These calculated values have been blurred a little, so none is exact

crystal; system; theory; E_B (neutral) [eV]
4H-SiC; interstitial F next to interstitial F; approximate HSE06; 3.69